Properties predicted by machine learning for possibly hypothetical materials (not simulated directly):

ML-DFT (r2SCAN) run on Ga2 S8 Te1 Y2 Zr2 (P-1, no. 2) finished: effective mass of a hole (m*_h) = 1.3 mₑ
ML-DFT (r2SCAN) run on Ba1 Br5 Cl5 Ga1 In1 Sr1 (P-1, no. 2) finished: effective mass of a hole (m*_h) = 5 mₑ
ML-DFT (r2SCAN) run on Ca1 F4 H2 (Fddd, no. 70) finished: effective mass of a hole (m*_h) = 7 mₑ
ML-r2SCAN+rVV10 run on Cl8 Cs1 Hg2 V1 (P-1, no. 2) finished: effective mass of a hole (m*_h) = 15 mₑ
ML-DFT (r2SCAN) run on Ag1 F2 (Pbcn, no. 60) finished: effective mass of a hole (m*_h) = 4 mₑ
ML-r2SCAN+rVV10, averaged at 300 K run on Cl2 Cu3 I13 Na15 Y1 (I4/mmm, no. 139) finished: direction-averaged hole mass = 1.8 mₑ
ML-r2SCAN+rVV10 run on AgH17C12SN6 (P-1) finished: effective mass of a hole (m*_h) = 6 mₑ
ML-r2SCAN+U run on F6 Mn1 Pa1 (R-3, no. 148) finished: effective mass of a hole (m*_h) = 23 mₑ
ML-r2SCAN+rVV10 run on Br1 Cl3 Cs1 Rb1 Tl2 (P2/m, no. 10) finished: effective mass of a hole (m*_h) = 2.7 mₑ
ML-r2SCAN+rVV10 run on AuAsS4 (P-1) finished: effective mass of a hole (m*_h) = 1.7 mₑ
ML-DFT (r2SCAN) run on Al2 Ba1 O8 W2 (P21/c, no. 14) finished: effective mass of a hole (m*_h) = 7 mₑ
ML-DFT (r2SCAN) run on Al(IO3)3 (P63) finished: effective mass of a hole (m*_h) = 9 mₑ
ML-DFT (r2SCAN) run on Cu1 Ga1 Ge1 S4 (I-4, no. 82) finished: effective mass of a hole (m*_h) = 1.5 mₑ
ML-r2SCAN+rVV10 run on C8H12PbGaIN4S2 (C2/m, no. 12) finished: effective mass of a hole (m*_h) = 3.1 mₑ
ML-DFT (r2SCAN) run on Na3B7O12 (P-1) finished: effective mass of a hole (m*_h) = 13 mₑ
ML-r2SCAN+U run on Co2 O9 Sr3 W1 (C2/m, no. 12) finished: effective mass of a hole (m*_h) = 1.5 mₑ
ML-DFT (r2SCAN) run on Ba1 O7 Te2 Zn1 (Ama2, no. 40) finished: effective mass of a hole (m*_h) = 2.6 mₑ
ML-r2SCAN+rVV10 run on C15H12FAs3O (P21, no. 4) finished: effective mass of a hole (m*_h) = 7 mₑ
ML-HSE06 with spin-orbit coupling where it matters, averaged at 300 K, over all directions run on As4 Ge1 Mg2 Si1 (I-4, no. 82) finished: average hole effective mass (HSE06) = 0.5 mₑ
ML-r2SCAN+rVV10 run on B10 Br2 H10 Hg1 O2 Te6 (P-1, no. 2) finished: effective mass of a hole (m*_h) = 1.7 mₑ
ML-r2SCAN+rVV10 run on O1 Sb2 Se2 (Cmc21, no. 36) finished: effective mass of a hole (m*_h) = 0.4 mₑ
ML-DFT (r2SCAN) run on Ca2 Ge1 O6 Po1 (R-3, no. 148) finished: effective mass of a hole (m*_h) = 1.1 mₑ
ML-DFT (r2SCAN) run on Ca3 Sn2 Sr1 (Pmc21, no. 26) finished: effective mass of a hole (m*_h) = 0.5 mₑ
ML-r2SCAN+U run on natisite-type Li2VSiO5 finished: effective mass of a hole (m*_h) = 19 mₑ
ML-r2SCAN+U run on BeMoO4 (P-43m) finished: effective mass of a hole (m*_h) = 4 mₑ
ML-r2SCAN+U run on Sr2CrSbO6 (C2) finished: effective mass of a hole (m*_h) = 4 mₑ
ML-r2SCAN+rVV10 run on K3BrCl2 (P-3m1) finished: effective mass of a hole (m*_h) = 4 mₑ
ML-r2SCAN+rVV10 run on Cr19 H36 O13 (P-1, no. 2) finished: effective mass of a hole (m*_h) = 25 mₑ
ML-r2SCAN+rVV10 run on Br2 Cd1 Cl1 Rb1 (P21/m, no. 11) finished: effective mass of a hole (m*_h) = 3.2 mₑ
ML-DFT (r2SCAN) run on Ga2 H3 O9 V3 (P63/m, no. 176) finished: effective mass of a hole (m*_h) = 18 mₑ
ML-r2SCAN+rVV10 run on Cd2 Cs5 Na9 P6 (P63/mcm, no. 193) finished: effective mass of a hole (m*_h) = 2.3 mₑ
ML-DFT (r2SCAN) run on Ba3La(CN2)2Cl5 (Cm) finished: effective mass of a hole (m*_h) = 7 mₑ